Estimated by a model fitted to DFT

Formula & Functional & Remark & W_sep [J m⁻²] \\
\hline
hexagonal Si3N4(10-10) on top of orthorhombic Sr2Nb2O7(010) & ML-predicted r²SCAN+rVV10 & - & 1.71 \\
scheelite-structured CaWO4(001) with a Pt(001) overlayer & ML-predicted r²SCAN+rVV10 & this method failed a lab check: a work of adhesion's change between two substrates & 0.76 \\
P6/mmm AlB2(0001) on P63mc CdS(10-10) & ML-predicted r²SCAN+rVV10 & this method failed a lab check: work of separation & 0.84 \\
D03-ordered Fe3Al(111) on top of cubic BAs(111)B & ML-predicted r²SCAN+rVV10 & this method failed a lab check: work of separation & 3.31 \\
CsCl-type YbPd(110) on top of monoclinic InTaO4(010) & ML-predicted r²SCAN+rVV10 & this method failed a lab check: work of separation & 2.13 \\
body-centered cubic Na(100) on top of face-centered cubic Au(111) & ML-predicted r²SCAN+rVV10 & - & 1.43 \\
cubic AuZn(110) on top of cubic YP(100) & ML-predicted r²SCAN+rVV10 & - & 1.31 \\
P-3m1 SiTe2(01-11) on R-3m BaGeF6(01-12) & ML-predicted r²SCAN+rVV10 & this method failed a lab check: work of separation & 0.18 \\
Imm2 Cu2SnTe3(101) on I41/a CaZnF4(112) & ML-predicted r²SCAN+rVV10 & this method failed a lab check: work of separation & 0.42 \\
Pm-3m HoRh(111) on Fm-3m CoSi2(111) & ML-predicted r²SCAN+rVV10 & - & 3.78 \\
hexagonal AlN(10-10) on top of tetragonal Ba4As2O(101) & ML-predicted r²SCAN+rVV10 & - & 1.44 \\
δ-TaNi3(010) on top of cubic ScSe(100) & ML-predicted r²SCAN+rVV10 & - & 2.56 \\
hexagonal ScB2(11-20) on top of fcc Cu(100) & ML-predicted r²SCAN+rVV10 & - & 3.45 \\
orthorhombic Zr3AlN(010) on top of cubic TaIr3(110) & ML-predicted r²SCAN+rVV10 & - & 5.5 \\
rutile-structured SnO2(110) with a Cr(110) overlayer & ML-predicted r²SCAN+rVV10 & this method failed a lab check: a work of adhesion's change between two substrates & 2.86 \\
tetragonal Pt2Si(112) on top of orthorhombic Bi2MoO6(100) & ML-predicted r²SCAN+rVV10 & this method failed a lab check: work of separation & 0.96 \\